crystal & symmetry & theory & long-wavelength refractive index \\
\hline
triclinic C16H13N3O5S & P-1, No. 2 & ML-r²SCAN+rVV10 shifted to the HSE06 gap & 1.87 \\
triclinic Ta3Sn4YO13 & P1, No. 1 & ML-r²SCAN shifted to the HSE06 gap & 2.31 \\
triclinic C14H10BrN3O3S & P-1, No. 2 & ML-r²SCAN+rVV10 shifted to the HSE06 gap & 1.89 \\
monoclinic Cs9Fr6P10F45 & Pm, No. 6 & ML-r²SCAN+rVV10 shifted to the HSE06 gap & 1.510 \\
BaCa6Be2Br18 & P-31m & ML-r²SCAN+rVV10 shifted to the HSE06 gap & 1.75 \\
trigonal Ga3PbLi5F18 & P321, No. 150 & ML-r²SCAN+rVV10 shifted to the HSE06 gap & 1.488 \\
Al(OH)3 & R-3 & ML-r²SCAN shifted to the HSE06 gap & 1.570 \\
orthorhombic AsO2 (arsenic dioxide) & Pnnm, No. 58 & ML-r²SCAN shifted to the HSE06 gap & 1.86 \\
As2Te3 & C2/m & ML-r²SCAN+rVV10 shifted to the HSE06 gap & 5.21 \\
Mn3CoF8 & P1 & ML-r²SCAN+U shifted to the HSE06 gap & 1.532 \\
monoclinic MoZr2Sr3O9 & C2/m, No. 12 & ML-r²SCAN+U shifted to the HSE06 gap & 2.11 \\
triclinic C4H20N18O2 & P-1, No. 2 & ML-r²SCAN shifted to the HSE06 gap & 1.67 \\
monoclinic C10H9SO & P21, No. 4 & ML-r²SCAN+rVV10 shifted to the HSE06 gap & 1.84 \\
Na2GaInO4 & P2/m & ML-r²SCAN shifted to the HSE06 gap & 1.82 \\
TlMgGaF6 & Imma & ML-r²SCAN shifted to the HSE06 gap & 1.546 \\
monoclinic Ba4GeF4 & C2/m, No. 12 & ML-r²SCAN+rVV10 shifted to the HSE06 gap & 2.60 \\
tetragonal BBiOSe2 & P4/nmm, No. 129 & ML-r²SCAN shifted to the HSE06 gap with spin–orbit coupling & 4.42 \\
FrKU2O7 & P4/mmm & ML-r²SCAN shifted to the HSE06 gap with spin–orbit coupling & 1.98 \\
monoclinic PuBa2KO6 & P21/c, No. 14 & ML-r²SCAN+U shifted to the HSE06 gap & 2.00 \\
tetragonal ReCs2I2H4 & I4/mmm, No. 139 & ML-r²SCAN+rVV10 shifted to the HSE06 gap & 1.93 \\
monoclinic Li2Sb2C2O4F6 & C2/c, No. 15 & ML-r²SCAN shifted to the HSE06 gap & 1.67 \\
Zr2RuNiSb2 & I-42d & ML-r²SCAN shifted to the HSE06 gap & 4.10 \\
rhombohedral NiLaF6 & R-3, No. 148 & ML-r²SCAN shifted to the HSE06 gap & 1.62 \\
K2Tc3Se6 & C2/c & ML-r²SCAN shifted to the HSE06 gap & 3.13 \\
monoclinic YSeO3Cl & P21/c, No. 14 & ML-r²SCAN shifted to the HSE06 gap & 1.88 \\
rhombohedral PbB2Se6 & R3, No. 146 & ML-r²SCAN+rVV10 shifted to the HSE06 gap & 3.20 \\
monoclinic C10H5Li2N3O4 & Cc, No. 9 & ML-r²SCAN+rVV10 shifted to the HSE06 gap & 1.78 \\
C14H12IN3O6 & P-1 & ML-r²SCAN+rVV10 shifted to the HSE06 gap & 1.85 \\
monoclinic ZrAc2N2Se2 & C2/c, No. 15 & ML-r²SCAN shifted to the HSE06 gap & 2.68 \\
monoclinic ZrNiSrSe3 & C2, No. 5 & ML-r²SCAN shifted to the HSE06 gap & 3.45 \\
orthorhombic AlTeF & Pnnm, No. 58 & ML-r²SCAN+rVV10 shifted to the HSE06 gap & 2.27 \\
triclinic C7H13ScNO9 & P-1, No. 2 & ML-r²SCAN+U+rVV10 shifted to the HSE06 gap & 1.63 \\